Neural-network predictions for known or invented materials.

crystal & space group & case & method & remark & result \\
\hline
orthorhombic Ba$_3$Cr$_2$Ga$_3$ & Cmcm & - & ML-r2SCAN & - & modulus of rigidity (G) 15.1 GPa \\
hexagonal BaCSi$_3$O$_9$ & P$\bar{6}$c2 & Al at the C position & ML-HSE06 & further charges may be stable & acceptor ionization energy (0/-) 0.98 eV \\
triclinic AuCrSe$_2$ & P$\bar{1}$ & - & ML-r2SCAN+rVV10 & - & m$_e$* 0.70 m0 \\
InSiS & P-3m1 & temperature: 300 & ML-r2SCAN+rVV10 & - & directionally averaged lattice thermal conductivity κ$_l$ at room temperature for a monoisotopic composition (Peierls–Boltzmann equation, r2SCAN) 18.4 W/m-K \\